At the ML-r2SCAN meta-GGA level, a-ZrO₂ covered by La₃Cd (remark: a learned potential made the glass; this method failed a lab check) shows a Φ_m,eff of 3.58 eV.

According to ML-r2SCAN+rVV10, P₇SeY₃ in P3m1 has an effective mass of electrons of 0.40 m0.